{"formula": "Rh6 V1 Zn1(101) slab", "sg": "P4/mmm, no. 123", "xc": "ML-GGA-PBEsol", "γ_surf [J m-2]": 2.57}
{"formula": "Au1 Ge5 Na3(10-10) slab", "sg": "P-62m, no. 189", "xc": "ML-r2SCAN+rVV10", "γ_surf [J m-2]": 0.63}
{"formula": "B6 Mo1 Re2(110) slab", "sg": "I-4, no. 82", "xc": "ML-r2SCAN+rVV10", "γ_surf [J m-2]": 3.23}
{"formula": "Fe3 O5 Si1(011) slab", "sg": "Cmcm, no. 63", "xc": "ML-r2SCAN+U+rVV10", "γ_surf [J m-2]": 1.16}
{"formula": "KBiTe2", "sg": "R-3m", "case": "(10-17) surface", "xc": "ML-r²SCAN", "γ_surf [J m-2]": 0.25}
{"formula": "Ag6 Be2 Se12 Si3 Zn1(231) slab", "sg": "I-4, no. 82", "xc": "ML-r²SCAN", "γ_surf [J m-2]": 0.40}
{"formula": "Eu1 O4 P1 Rb1(210) slab", "sg": "Pnma, no. 62", "xc": "ML-r²SCAN", "γ_surf [J m-2]": 0.49}
{"formula": "K3Mg2TaO6", "sg": "C2/m", "case": "(131) surface", "xc": "ML-r²SCAN", "γ_surf [J m-2]": 0.59}
{"formula": "Co1 Cr1 Ti1(011) slab", "sg": "Imma, no. 74", "xc": "ML-r²SCAN", "γ_surf [J m-2]": 2.75}
{"formula": "Cr3 Cu1 Ga2(11-22) slab", "sg": "P6_3/mmc, no. 194", "xc": "ML-r²SCAN", "γ_surf [J m-2]": 1.55}
{"formula": "Ta2O5", "sg": "C2/c", "case": "(100) surface", "xc": "ML-r2SCAN+rVV10", "γ_surf [J m-2]": 1.25}
{"formula": "Ni1 Ti2(110) slab", "sg": "I4/mcm, no. 140", "xc": "ML-r²SCAN", "γ_surf [J m-2]": 2.23}
{"formula": "Al15 Si1(20-21) slab", "sg": "P-6m2, no. 187", "xc": "ML-r²SCAN", "γ_surf [J m-2]": 0.90}
{"formula": "Bi1 Te1 Th1(001) slab", "sg": "P4/nmm, no. 129", "xc": "ML-r²SCAN", "γ_surf [J m-2]": 0.41}
{"formula": "Al3 As5 Ba1 Cd1(22-1) slab", "sg": "P1, no. 1", "xc": "ML-r²SCAN", "γ_surf [J m-2]": 0.62}
{"formula": "Zr3Tc2Zn", "sg": "P-3m1", "case": "(10-10) surface", "xc": "ML-r²SCAN", "γ_surf [J m-2]": 2.17}
{"formula": "Mn1 S8 Zn7(210) slab", "sg": "F-43m, no. 216", "xc": "ML-r²SCAN", "γ_surf [J m-2]": 0.77}
{"formula": "Cr1 Fe3 Sb4(001) slab", "sg": "P-42m, no. 111", "xc": "ML-r²SCAN", "γ_surf [J m-2]": 0.30}
{"formula": "CoB", "sg": "Cmcm", "case": "(010) surface", "xc": "ML-r²SCAN", "γ_surf [J m-2]": 2.51}
{"formula": "Cu1 H1 Sc1(111) slab", "sg": "P4/nmm, no. 129", "xc": "ML-r²SCAN", "γ_surf [J m-2]": 1.25}
{"formula": "Mn2 Rh1 Ti4(11-23) slab", "sg": "R-3m, no. 166", "xc": "ML-r²SCAN", "γ_surf [J m-2]": 2.08}
{"formula": "Fe2IrO5", "sg": "C2/c", "case": "(100) surface", "xc": "ML-r²SCAN", "γ_surf [J m-2]": 1.20}
{"formula": "Sc2 Si1(103) slab", "sg": "I4/mcm, no. 140", "xc": "ML-r²SCAN", "γ_surf [J m-2]": 1.53}
{"formula": "Mg2 O4 Ti1(110) slab", "sg": "P4_322, no. 95", "xc": "ML-r²SCAN", "γ_surf [J m-2]": 1.20}